Estimates, from a fitted model

Columns: ML-estimated fundamental gap [eV]; ML-estimated Debye temperature Θ_D [K]; ML-estimated volume per atom [Å³]; ML-estimated static relative permittivity; ML-estimated bulk modulus B [gigapascals]
Cs3Sm3Zn4Ge5Se20: 2.19, 188, 28.3, 11, 26.2
NaV2I3O13: 2.37, 293, 14.44, 16, 37.8
RbDy2Br7: 4.84, 128, 34.4, 7.4, 15.0
MgZn2N2: 1.90, 520, 10.94, 25, 136
Ba4InAgO6: 3.00, 283, 18.30, 17, 86
Ba0.77Sr0.23O: 4.15, 303, 20.2, 43, 78
SbBr0.06Cl0.94O: 3.31, 200, 21.4, 27, 26.0
ZnCa2.46Sr0.54O2Cl4: 5.32, 300, 20.0, 10, 45.9
Ag2CdSe2: 0.98, 169, 22.3, 18, 57
Ba0.85Ni0.15S: 2.00, 239, 28.9, 13, 47.0
Nb2.75Ta0.25Sb2Te5: 0.36, 291, 24.1, 29, 94
BeAl2Se4: 3.76, 319, 22.0, 8, 56
Zn2Os2O7: 0.17, 476, 10.94, 22, 194
ZnTe0.85S0.15: 2.20, 232, 26.7, 10, 56
La0.99NbAl0.01O4: 4.38, 365, 13.88, 20, 111
PH8Co4Cl (Pbcn): 2.25, 415, 8.51, 11, 54